Estimates for ideal, clean interfaces

V(100)/Nd2O2Te(103) was studied in ML-predicted r2SCAN+rVV10 (remark: this method failed a lab check: work of separation), where its interface separation energy equals 1.8 J/m².
NdZn(110)/SrMnO3(100) was studied in ML-predicted r2SCAN+rVV10 (remark: this method failed a lab check: work of separation), where its interface separation energy equals 3.3 J/m².
Ta3S2(010)/Zr5Te4(110) was studied in ML-predicted r2SCAN+rVV10, where its interface separation energy equals 0.8 J/m².
Within ML-predicted r2SCAN+rVV10, Immm Ti3B4(001) on Fm-3m LiI(100) (remark: this method failed a lab check: work of separation) is found to have an interface separation energy of 0.6 J/m².